At the ML model of a dielectric-dependent hybrid with spin–orbit coupling level, AgNbO3/KTa0.5Nb0.5O3 on SrTiO3(001) (remark: this method failed a lab check) shows a conduction band lineup (KTa₀.₅Nb₀.₅O₃ measured from AgNbO₃) of 0.23 eV.